Task: estimate the ML-r²SCAN result for Ta<sub>2</sub>ZrW<sub>5</sub>B<sub>2</sub> (space group P4/mbm).
Answer: B 279 GPa

Task: estimate the ML-r2SCAN+rVV10 result for P4mm BaTiO<sub>3</sub>(100) on P2<sub>1</sub>/c NdCuS<sub>2</sub>(011).
Answer: interfacial dipole shift -0.4 eV

Q: What does ML-r²SCAN give for UTi<sub>2</sub>V<sub>4</sub>WO<sub>20</sub> (space group C2/m)?
A: The highest zone-center longitudinal optical phonon frequency is 1078 cm^-1.

Task: estimate the ML-r2SCAN+rVV10 result for InSe2 (space group P-3m1).
Answer: interband imaginary permittivity ε″ at 2 eV 3.8

Q: What does ML-r²SCAN give for YMg<sub>5</sub>Ge<sub>2</sub>Ru<sub>2</sub> (space group P6/mmm)?
A: The interband imaginary permittivity ε″ at 2 eV is 15.

Q: What does ML-HSE06 give for Rb<sub>2</sub>B<sub>6</sub>H<sub>6</sub> (space group P-3m1)?
A: The birefringence is 0.02.

Task: estimate the ML-r2SCAN+U result for ZnCd2(VO4)2 (space group C2/c).
Answer: estimated E<sub>g</sub>^dir 3.2 eV

Q: What does ML-r2SCAN+rVV10 give for Y6Ge2SbSe3 (space group P63mc)?
A: The R(550 nm) is 35 %.

Q: What does ML-r2SCAN+rVV10 give for Ba<sub>3</sub>Sb<sub>4</sub>As<sub>4</sub>Au (space group C2/m)?
A: The Young's modulus E is 51 GPa.

Q: What does ML-r2SCAN+rVV10 give for SrPb<sub>3</sub>S<sub>4</sub> (space group P4/mmm)?
A: The elastic tensor component C<sub>13</sub> is 26 GPa.

Q: What does ML-r²SCAN give for Zr<sub>2</sub>Co<sub>6</sub>B (space group Fm-3m)?
A: The longitudinal elastic wave velocity (v<sub>l</sub>) is 6.1 km s⁻¹.

Q: What does ML-r²SCAN give for Nd<sub>2</sub>O<sub>2</sub>(CN<sub>2</sub>) (neodymium oxycyanamide) (space group P-3m1) (at T = 300 K)?
A: The phonon thermal diffusivity is 4 mm²/s.

Task: estimate the ML-r²SCAN result for PrZrMoClO6 (space group P2/c) (remark: 4f levels left out).
Answer: bandgap pressure coefficient α<sub>P</sub> 4 meV/GPa

Q: What does ML-r²SCAN give for Al<sub>24</sub>Ga<sub>18</sub>Cu<sub>2</sub>Si (space group Cmmm)?
A: The interband imaginary permittivity ε″ at 0.75 eV is 148.

Q: What does ML-r2SCAN+rVV10 give for MnZn<sub>2</sub>Se<sub>6</sub> (space group I4cm)?
A: The vibrational free energy at 298 K is -37 meV/atom.

Task: estimate the ML-r²SCAN result for MgO<sub>2</sub> (magnesium dioxide) (space group I4/mmm).
Answer: maximum IR mode intensity 602 km/mol

Task: estimate the ML-r2SCAN+rVV10 result for Sr<sub>2</sub>CaO<sub>3</sub> (space group P-3m1) (at T = 300 K).
Answer: heat-carrier mean free path (median) 32 nm

Task: estimate the ML-r²SCAN result for MoCo<sub>2</sub>Ge<sub>2</sub> (space group I4/mmm).
Answer: CIE 1976 lightness 77

Task: estimate the ML-r²SCAN result for BaMgGaGe2 (space group I-4m2).
Answer: elastic tensor component C<sub>66</sub> 30 GPa

Task: estimate the ML-r2SCAN shifted to the HSE06 gap result for Cd(AlH4)2 (space group P42nm).
Answer: V-number 25

Q: What does ML-r²SCAN give for Dy<sub>2</sub>RhSi<sub>3</sub> (space group P6<sub>3</sub>/mmc)?
A: The N(E<sub>F</sub>) is 0.24 per eV per atom.

Q: What does ML-r2SCAN, against HSE06's band edges give for a H interstitial (H_{i}) in KRb2Ba3B3O9 (space group P1)?
A: The deepest defect transition level, from the nearer of the VBM and CBM is 2.1 eV.

Task: estimate the ML-r²SCAN result for TaOF<sub>3</sub> (tantalum oxide trifluoride) (space group P2<sub>1</sub>2<sub>1</sub>2<sub>1</sub>) (at T = 300 K).
Answer: c-axis phonon thermal conductivity k<sub>ph</sub> 2.9 W/m·K

Task: estimate the ML-r²SCAN result for V<sub>4</sub>Ni<sub>5</sub> (space group I4/mmm).
Answer: elastic tensor component C<sub>13</sub> 176 GPa